Surrogate-model predictions for possibly hypothetical materials

Formula & Space group & System & Method & Remark & Result \\
\hline
amorphous Si55Ca24Al21 oxide & - & - & ML-r²SCAN+rVV10 & a learned potential made the glass & elastic modulus 75 GPa \\
TiSnB2O3N2 & P312 & - & ML-DFT (r2SCAN) & without LO-TO splitting & highest optical phonon frequency at Γ 1251 cm^-1 \\
1T'-MoTe$_2$(001) on a monoclinic BiScO$_3$(010) substrate & - & - & ML-r²SCAN+rVV10 with HSE06 band edges & this method failed a lab check & Schottky barrier height for electrons 1.46 eV \\
Cd$_2$Na$_3$PaS$_6$ & C2/m, No. 12 & - & ML-hybrid DFT (HSE06) & - & high-frequency dielectric constant ε$_∞$ 5.17 \\
Ni$_3$Cu electrode on a-Al$_2$O$_3$ & - & - & ML-DFT (r2SCAN) & a learned potential made the glass & rigid work of separation 1.44 J/m^2 \\
Si5Ge2Bi4O20 & P-1 & - & ML-DFT (r2SCAN) & - & high-frequency dielectric constant ε$_∞$ 3.68 \\
GdSi$_2$ on a diamond(111) substrate & - & - & ML-r²SCAN with HSE06 band edges & this method failed a lab check; 4f levels left out & Schottky barrier height for electrons 4.11 eV \\
PdSb on InAlAs2(001) & - & - & ML-r²SCAN with HSE06 band edges & this method failed a lab check & Schottky barrier height for electrons 0.65 eV \\
In(SO3)Cl & P21/c & - & ML-r²SCAN+rVV10 & - & m$_h$ 4.4 m_0 \\
amorphous (Al$_2$O$_3$)$_{0.302}$(HfO$_2$)$_{0.413}$(Nb$_2$O$_5$)$_{0.19}$(Sc$_2$O$_3$)$_{0.095}$ & - & - & ML-DFT (r2SCAN) & a learned potential made the glass & static k value 16.2 \\
GeMn$_3$Si$_2$Sr$_3$ & P4/nmm, No. 129 & - & ML-DFT (r2SCAN) & - & bulk modulus B$_0$ 44.9 GPa \\
C$_3$Nb$_4$P$_3$V$_2$ & C2/c, No. 15 & - & ML-DFT (r2SCAN) & - & plasma frequency 3.60 eV \\
Sm2LuMnO6 & P21/c & - & ML-r²SCAN+U & 4f levels left out & predicted band gap 1.46 eV \\
monolayer TiS3 on In(101) & - & - & ML-r²SCAN+rVV10 with HSE06 band edges & this method failed a lab check & Schottky barrier height for electrons 0.18 eV \\
Ca$_2$CdMg$_3$O$_6$ & P6$_3$/mcm, No. 193 & - & ML-DFT (r2SCAN) & - & bulk modulus B$_0$ 139 GPa \\
amorphous Si$_{0.87}$Ta$_{0.07}$Mg$_{0.06}$O$_{1.486}$N$_{0.326}$ & - & - & an ML model of a learned potential & - & mass density (ρ) 2.85 g/cm^3 \\
ordered Hg$_{0.5}$Zn$_{0.5}$S & I-42d, No. 122 & - & ML-r²SCAN+rVV10 & without LO-TO splitting & highest optical phonon frequency at Γ 319 cm^-1 \\
Y3MoN5 & Pnma & (101) surface, from the bulk band edges & ML-hybrid DFT (HSE06) & - & ionization energy 4.66 eV \\
Li$_3$P$_2$Y & P-3m1, No. 164 & T/K = 300 & ML-r²SCAN+rVV10 & - & lattice thermal conductivity κ$_l$ in the absence of isotopic disorder 5.0 W/(m·K) \\
MnPd3Al & Cmcm & - & ML-rev-vdW-DF2 & - & ΔH$_f$ -0.50 eV atom⁻¹ \\
amorphous Ni48Al29W23 & - & - & ML-DFT (r2SCAN) & a learned potential made the glass & per-atom formation energy -0.14 eV atom⁻¹ \\
InP$_2$ & Cmc2$_1$, No. 36 & - & ML-r²SCAN+rVV10 & - & ΔH$_f$ -0.17 eV atom⁻¹ \\
NiO$_3$Ra & R-3m, No. 166 & - & ML-hybrid DFT (HSE06) & - & high-frequency dielectric constant ε$_∞$ 5.79 \\
SrTi$_{0.75}$Hf$_{0.25}$O$_3$/NaSbO$_3$ heterojunction on a (001) PrScO$_3$ substrate & - & - & an ML model of a dielectric-dependent hybrid with spin–orbit coupling & this method failed a lab check & VBO (SrHf$_{0.25}$Ti$_{0.75}$O$_3$ relative to NaSbO$_3$) 0.61 eV \\